These calculated values have been blurred a little, so none is exact

zinc-blende GaAs (F-43m), Mg on Ga's site next to a vacancy of Ga; approximate HSE06 (remark: Mg_Ga–v_Ga can rearrange into a lower defect); E(-2/-3) − E_VBM 0.71 eV
monoclinic HfO2, N on O's site next to interstitial F; approximate HSE06 (remark: N_O–F_i(+4) can rearrange into a lower defect; the host may rearrange around N_O–F_i(+4); N_O–F_i(+3) can rearrange into a lower defect; the host may rearrange around N_O–F_i(+3); N_O–F_i can rearrange into a lower defect); thermodynamic charge transition level (+4/+3) from the valence band 1.09 eV
bixbyite In2O3 (Ia-3), nearest-neighbor pair of a F interstitial and interstitial F; approximate HSE06 (remark: F_i–F_i can rearrange into a lower defect); transition level above valence band (-1/-2) 1.65 eV
anatase TiO2 (I41/amd), 1NN complex of Al at a site normally held by Ti with substitutional Nb on the Ti site; approximate HSE06; +1/0 level relative to the VBM 0.27 eV
monoclinic ZrO2, O_i-O_i pair; approximate HSE06; transition level above valence band (-2/-4) 2.7 eV
zinc-blende AlAs, V_Al-V_As complex; approximate HSE06; ε(0/-2) above the valence band maximum 1.59 eV
4H-SiC, B on C's site next to a vacancy of Si; approximate HSE06 (remark: B_C–v_Si(-2) can rearrange into a lower defect; B_C–v_Si can rearrange into a lower defect); (-2/-3) level measured from the valence band maximum 2.8 eV
alpha-Al2O3 (R-3c), F_O-Zr_Al complex; approximate HSE06; thermodynamic charge transition level (+1/0) from the valence band 6.57 eV
hafnon, HfSiO4, Si substituting for Hf with a vacant Hf site as its nearest neighbour; approximate HSE06 (remark: the host may rearrange around Si_Hf–v_Hf(+2); the host may rearrange around Si_Hf–v_Hf(+1)); location of ε(+2/+1) above the valence band edge 0.52 eV
Cu2O (Pn-3m), Cl on O's site next to Zn on Cu's site; approximate HSE06 (remark: the host may rearrange around Cl_O–Zn_Cu(-1)); transition level above valence band (0/-1) 1.66 eV
wurtzite AlN (P63mc), substitutional Ga on the Al site with a vacant Al site as its nearest neighbour; approximate HSE06 (remark: Ga_Al–v_Al can rearrange into a lower defect); energy of the -1/-2 transition above the valence band top 1.9 eV
h-BN (P63/mmc), Mg at a B site beside B replacing a N atom; approximate HSE06; +1/0 ionization level above the VBM 2.37 eV
tetragonal SrTiO3, La_Sr substitutional defect as a nearest neighbour of a vacancy on the Sr sublattice; approximate HSE06 (remark: sensitive to the host's soft mode; the perfect host can distort, which the reference lacks; La_Sr–v_Sr(+1) has rearranged away from the named sites; the host may rearrange around La_Sr–v_Sr(+1)); transition level above valence band (+1/-1) 0.94 eV
wurtzite GaN, S_N substitutional defect and substitutional Li on the Ga site on neighbouring sites; approximate HSE06; transition level for 0/-1 relative to the VBM 0.84 eV
rutile SnO2 (P42/mnm), C atom occupying an O site; approximate HSE06; energy of the +2/-1 transition above the valence band top 2.62 eV
diamond (C), As_C-As_C complex; approximate HSE06 (remark: As_C–As_C(0) has rearranged away from the named sites; the host may rearrange around As_C–As_C(0); As_C–As_C(0) may not be converged; As_C–As_C(-1) has rearranged away from the named sites; the host may rearrange around As_C–As_C(-1); As_C–As_C(-1) may not be converged); transition level above valence band (0/-1) 5.15 eV